Machine-learning estimates (not simulated directly)

| Formula | Functional | Remark | Density [g/cm³] |
|---|---|---|---|
| amorphous Al60Cu40 oxide | ML-r²SCAN+rVV10 | a learned potential made the glass | 3.96 |
| amorphous Fe58B27Co8Ta7 | ML-r2SCAN | a learned potential made the glass | 8.46 |
| amorphous gallium-tellurium-selenium (3 at.% Ga, 28 at.% Te and 69 at.% Se) | ML-r²SCAN+rVV10 | a learned potential made the glass | 4.78 |
| amorphous La60Bi31Si9 oxide | ML-r²SCAN+rVV10 | a learned potential made the glass | 6.70 |
| amorphous As15S66Se19 | ML-r²SCAN+rVV10 | a learned potential made the glass | 2.81 |
| a-Zr39.3O24.9N35.8 | ML-r²SCAN+rVV10 | a learned potential made the glass | 5.58 |
| a-(Sn0.66Hf0.34)O2 | ML-r²SCAN+rVV10 | a learned potential made the glass | 7.51 |
| nickel-silicon-phosphorus amorphous alloy (64 at.% Ni, 21 at.% Si and 15 at.% P) | ML-r2SCAN | a learned potential made the glass | 7.08 |
| amorphous scandium-tantalum-tellurium-sulfur (46 at.% Sc, 7 at.% Ta, 29 at.% Te and 18 at.% S) | ML-r²SCAN+rVV10 | a learned potential made the glass | 5.17 |
| amorphous Si44B25Al21Ni10 oxynitride with 50% N | ML-r²SCAN+rVV10 | a learned potential made the glass | 2.81 |
| a-Sn-Zn-Ge-In-O (cation ratio Sn:Zn:Ge:In = 35:25:25:15) | ML-r²SCAN+rVV10 | a learned potential made the glass | 5.91 |
| a-(Al0.81Y0.19)2O3 | ML-r²SCAN+rVV10 | a learned potential made the glass | 3.60 |
| cobalt-aluminum-iron-tungsten amorphous alloy (60 at.% Co, 19 at.% Al, 15 at.% Fe and 6 at.% W) | ML-r2SCAN | a learned potential made the glass | 8.38 |
| a-(Al0.92B0.08)2O3 | ML-r²SCAN+rVV10 | a learned potential made the glass | 3.10 |
| a-W-B-Ge-O (cation ratio W:B:Ge = 65:31:4) | ML-r²SCAN+rVV10 | a learned potential made the glass | 4.65 |
| a-Al-Ta-B-O (cation ratio Al:Ta:B = 58:31:11) | ML-r²SCAN+rVV10 | a learned potential made the glass | 5.03 |